Surrogate-model predictions

| Crystal | Functional | Remark | Work per unit area to separate the interface into two free surfaces [J m⁻²] |
|---|---|---|---|
| cubic ScPt(110)/cubic BN(110) | ML-estimated r2SCAN+rVV10 | this method failed a lab check: work of separation | 1.32 |